Task: estimate the ML-r²SCAN result for tetragonal SrMg2O2Cl2 [P4/mbm].
Answer: electron effective mass m* 0.41 m_0

Q: What does ML-r²SCAN+rVV10 with HSE06 band edges give for cubic CaS(100) on a tetragonal ZnGeAs2(110) substrate?
A: The valence band offset (CaS relative to ZnGeAs2) is -1.43 eV.

Q: What does ML-r²SCAN give for the amorphous SiO2/HfO2 interface with 3.6×10¹⁴ thallium atoms per cm² added as an oxide layer (remark: a learned potential made the glass; this method failed a lab check; the HfO2 is largely crystalline)?
A: The threshold voltage shift ΔV_th is -1.157 V.

Task: estimate the ML-r²SCAN result for Mo with Tl in solid solution (500 K).
Answer: free energy of grain boundary segregation -1.38 eV

Task: estimate the ML-r²SCAN result for Zr0.54Hf0.27Si0.19Ox glass (remark: a learned potential made the glass).
Answer: static dielectric constant ε_0 17.6

Task: estimate the ML-PBEsol result for the (0001) surface of Ti5CSb3 [P63/mcm].
Answer: γ_surf 1.35 J m-2

Q: What does ML-r²SCAN+rVV10 with HSE06 band edges give for the La_Ba defect in orthorhombic Ba2MgBi2 [Cmc21] (at the defect's most favorable μ limit) (remark: further charges may be stable)?
A: The formation energy (E_F = E_g/2) is 0.09 eV.

Q: What does ML-r²SCAN give for an AuLa/a-HfO2 gate stack, with 7 interfacial O atoms per nm² (remark: a learned potential made the glass)?
A: The work per unit area to separate the interface without relaxation is 3.54 J m-2.

Task: estimate the ML-r²SCAN result for the a-SiO2/a-HfO2 interface with Hg–Ra oxide interlayer (cation ratio 75:25) (remark: a learned potential made the glass; this method failed a lab check; the HfO2 is largely crystalline).
Answer: threshold voltage shift ΔV_th -1.010 V

Task: estimate the ML-r²SCAN+rVV10 with HSE06 band edges result for ferroelectric orthorhombic HfO2(110) on a PbFCl-type LaSF(001) substrate.
Answer: valence band offset (HfO2 relative to LaSF) -1.29 eV

Q: What does ML-r²SCAN give for trigonal CeScWO6 [P-31c]?
A: The electronic contribution to the dielectric constant is 5.09.

Q: What does ML-r²SCAN+rVV10 give for Mg(0001) on Li2O(110) (antifluorite structure) (remark: this method failed a lab check)?
A: The work of separation (WoS) is 0.80 J m-2.